A fitted model's guesses for materials that may not exist (not simulated directly)

formula & functional & electron barrier [eV] \\
\hline
Zn (0001) coating on LiYF$_{4}$ (112) & ML-r²SCAN+rVV10 with HSE06 band edges & 3.82 \\
AgMg(110) on Sc2Si2O7(110) (thortveitite structure) & ML-r²SCAN+rVV10 with HSE06 band edges & 1.32 \\
Pt$_{3}$Sn (111) coating on NaTaO$_{3}$ (010) & ML-r²SCAN+rVV10 with HSE06 band edges & 0.94 \\
CuZn (110) coating on YAlO$_{3}$ (001) & ML-r²SCAN+rVV10 with HSE06 band edges & 3.48 \\
Re (0001) coating on polar orthorhombic hafnia-type HfO$_{2}$ (210) & ML-r²SCAN+rVV10 with HSE06 band edges & 2.53 \\
Fe (110) coating on YAlO$_{3}$ (001) & ML-r²SCAN+rVV10 with HSE06 band edges & 3.18 \\
In (101) coating on GaPO$_{4}$ (01−12) & ML-r²SCAN+rVV10 with HSE06 band edges & 2.28 \\
Pt (111) coating on MgCO$_{3}$ (10−14) & ML-r²SCAN+rVV10 with HSE06 band edges & 3.73 \\
TiN (001) coating on LaGaO$_{3}$ (010) & ML-r²SCAN+rVV10 with HSE06 band edges & 1.81 \\
TiN (001) coating on SrMoO$_{4}$ (112) & ML-r²SCAN+rVV10 with HSE06 band edges & 0.49 \\
Zn (0001) coating on LaOCl (001) & ML-r²SCAN+rVV10 with HSE06 band edges & 1.71 \\
Cu3Au(111) on BeO(10−10) (wurtzite structure) & ML-r²SCAN+rVV10 with HSE06 band edges & 5.48 \\
CuPd (110) coating on polar orthorhombic hafnia-type HfO$_{2}$ (110) & ML-r²SCAN+rVV10 with HSE06 band edges & 3.21 \\
V(110) on ZrSiO4(100) (zircon structure) & ML-r²SCAN+rVV10 with HSE06 band edges & 1.76 \\
Li (110) coating on MgTiO$_{3}$ (10−14) & ML-r²SCAN+rVV10 with HSE06 band edges & 0.55 \\
Pb(111) on ZnTiO3(0001) (ilmenite structure) & ML-r²SCAN+rVV10 with HSE06 band edges & 1.83 \\
W (110) coating on LaGaO$_{3}$ (010) & ML-r²SCAN+rVV10 with HSE06 band edges & 2.07 \\
Rh (111) coating on PbF$_{2}$ (111) & ML-r²SCAN+rVV10 with HSE06 band edges & 2.69 \\
RuAl (110) coating on SnO2-ended BaSnO$_{3}$ (001) & ML-r²SCAN+rVV10 with HSE06 band edges & -0.26 \\
Ni (001) coating on CaCO$_{3}$ (10−14) & ML-r²SCAN+rVV10 with HSE06 band edges & 3.57 \\
CuZn (110) coating on LiF (110) & ML-r²SCAN+rVV10 with HSE06 band edges & 5.93 \\
Al(111) on AlF3(11−20) (rhombohedral trifluoride structure) & ML-r²SCAN+rVV10 with HSE06 band edges & 1.41 \\
Pt$_{3}$Sn (111) coating on LiCl (001) & ML-r²SCAN+rVV10 with HSE06 band edges & 4.60 \\
Ru (0001) coating on CeO$_{2}$ (111) & ML-r²SCAN+rVV10 with HSE06 band edges & 0.82 \\
Pt (001) coating on YAlO$_{3}$ (001) & ML-r²SCAN+rVV10 with HSE06 band edges & 4.24 \\
CoAl (110) coating on Y$_{2}$Si$_{2}$O$_{7}$ (110) & ML-r²SCAN+rVV10 with HSE06 band edges & 2.35 \\
Al (001) coating on Si-ended La$_{2}$SiO$_{5}$ (010) & ML-r²SCAN+rVV10 with HSE06 band edges & 1.65 \\
Cr(110) on Si3N4(0001) (β-silicon nitride structure) & ML-r²SCAN+rVV10 with HSE06 band edges & 3.53 \\
CuAu (101) coating on Na$_{2}$O (110) & ML-r²SCAN+rVV10 with HSE06 band edges & 1.22 \\
Rh (111) coating on Y$_{2}$SiO$_{5}$ (001) & ML-r²SCAN+rVV10 with HSE06 band edges & 3.71 \\
RuAl(110) on Ta2O5(110) (B-type pentoxide structure) & ML-r²SCAN+rVV10 with HSE06 band edges & 1.63 \\
CuZn(110) on ZnF2(110) (rutile structure) & ML-r²SCAN+rVV10 with HSE06 band edges & 1.33 \\